Q: What does ML-r²SCAN give for monoclinic Fr₂Sb₄O₁₁ in C2/m, #12?
A: The effective mass of a hole (m*h) is 8.7 mₑ.

Q: What does ML-r²SCAN give for Li3PaSe4 in P2/c?
A: The effective mass of a hole (m*h) is 1.26 mₑ.